According to ML-DFT (r2SCAN), TaCu3Zn2 in Fmmm has a plasma frequency of 4.84 eV.